# Surrogate-model predictions (not calculations)

* (001)-oriented orthorhombic ordered Ba0.5Ca0.5Sn surface in No. 59: ML-r²SCAN surface energy 0.3 J/m²